Properties predicted by machine learning:

Compound & Symmetry & Method & ε$_s$ \\
\hline
bismuth lutetium oxide (BiLuO$_3$) & Pnma & ML-r²SCAN & 40.6 \\
Bi$_{12}$WS$_3$Te$_2$O$_{36}$ & P1 & ML-r²SCAN & 38.3 \\
lithium aluminum arsenide (Li$_3$AlAs$_2$) & Pmmm & ML-r²SCAN & 15.0 \\
HfO3 & P62 & ML-r2SCAN+U and HSE06 & 12.4 \\
Gd$_8$BeZnNi$_6$O$_{20}$ & P1 & ML-r2SCAN+U, with HSE06's ε∞ & 17.7 \\
NaAlPBr$_{11}$ & C2 & ML-r2SCAN and r2SCAN+rVV10 & 5.52 \\
Li$_4$Ca(AlO$_3$)$_2$ & Pnnm & ML-r²SCAN & 9.0 \\
lithium mercury titanium oxide (Li$_2$HgTiO$_4$) & P-1 & ML-r2SCAN, with HSE06's ε∞ & 14.7 \\
Be$_2$CdTeSe$_2$ & Cmc2$_1$ & ML-r2SCAN and r2SCAN+rVV10 & 9.0 \\
strontium tantalum oxide (SrTa$_4$O$_{11}$) & P6$_3$22 & ML-r²SCAN & 40.5 \\
TbSiO3Cl & C2/m & ML-r2SCANh & 8.7 \\
copper scandium iodide (CuScI$_4$) & C2/m & ML-r2SCANh & 8.3 \\
YMo2BiO9 & C2/c & ML-r²SCAN & 17.9 \\
manganese bismuth sulfide (MnBi$_2$S$_4$) & Fd-3m & ML-r2SCAN and HSE06 & 30.4 \\
BeAl$_2$GeN$_4$ & Pc & ML-r²SCAN & 8.8 \\
SrLaFeHfO$_6$ & P2$_1$ & ML-r2SCAN+U, with HSE06's ε∞ & 31.2 \\